crystal & space group & case & functional & remark & result \\
\hline
TaNi2Ga–6H-SiC(0001) interface & - & - & ML-r²SCAN with HSE06 band edges & this method failed a lab check & electron barrier 0.7 eV \\
Ca2TiRh4As3 & No. 115 & - & ML-DFT (r2SCAN) & - & estimated band gap 0.0 eV \\
Sr2GeAs2 & No. 26 & Ge_As–As_Ge double antisite, charge: 0 & ML-DFT (r2SCAN) & - & energy to exchange two nearby atoms 1.3 eV \\
NaCuSi3S7 & P31 & Cu migration by the vacancy mechanism, charge: 1, path: the easiest & ML-r²SCAN on a learned potential's paths & - & migration barrier 0.8 eV \\
Mn3Ir(0001) & No. 194 & - & ML-RPBE & - & adsorption energy of OH by RPBE -0.7 eV \\
TiO2(101) (I41/amd) on Y3TaO7(010) & - & - & ML-r²SCAN+rVV10 & this method failed a lab check & work of separation 1.3 J/m² \\
BaCdSiSe4 & No. 5 & - & ML-r²SCAN+rVV10 & - & bulk modulus 31 GPa \\
V2AlC(0001)/BaSrTi2O6(110) [perovskite (100)] & - & - & ML-r²SCAN+rVV10 with HSE06 band edges & this method failed a lab check & electron barrier 0.2 eV \\